Estimates, from a fitted model

Columns: ML-estimated energy gap [eV]; ML-estimated melting point T_m [kelvin]; ML-estimated formation energy [eV/at.]; ML-estimated modulus of compression [GPa]
ZrFe₂Ge 0.37, 1822, -0.42, 168
Na₀.₃Rb₀.₇HoSe₂ 3.01, 1677, -1.95, 40.3
Sr₂SnO₁.₆S₂.₄ [P4₂/ncm] 2.82, 1480, -2.09, 58
Ga₂CoS₄ 1.91, 1382, -0.85, 43.4
Na₅InSe₀.₄Te₃.₆ 2.11, 1036, -0.94, 21.0
NaCd3ReGeO9 3.12, 1256, -1.66, 96
BaCaNdTaTe6 0.55, 1455, -1.31, 38.1
Sm₂ReSe₂O₃ 1.11, 1895, -2.50, 107
Mn2SeO 2.53, 1596, -1.34, 67
In₀.₉Pb₀.₁S₃Si 2.28, 1078, -0.75, 33.9
Ga₀.₉Cd₀.₁₅As₀.₈₅Te₀.₁ 1.22, 1270, -0.39, 69
CrAgTe2 0.04, 1119, -0.32, 45.6
Ca₂H₃I 3.21, 1175, -0.95, 35.1
ZrBr₄ 3.69, 593, -1.58, 10.6
Sr₃Bi(AsO₄)₃ 3.55, 1444, -2.21, 79
RbAu(ClO₃)₄ 3.14, 416, -0.29, 15.5